Compound	Symmetry	Functional	Estimated energy band gap [eV]
K2Sc6Se9	P-31m	ML-HSE06	0.00
Cs<sub>2</sub>Ce<sub>2</sub>PuS<sub>6</sub>	C2/m	ML-HSE06	0.38
YCdSbTe	P3m1	ML-HSE06	1.18
Tl2Se3	I432	ML-HSE06	0.84
ordered BeTe<sub>0.5</sub>S<sub>0.5</sub>	P6/mmm	ML-HSE06	1.93
K<sub>2</sub>MgGeTe<sub>2</sub>Se<sub>2</sub>	C2/c	ML-HSE06+D3	1.86
YAg<sub>3</sub>Cl<sub>6</sub>	C2/m	ML-HSE06	3.94
BSeBr	Pca2<sub>1</sub>	ML-HSE06+D3	3.78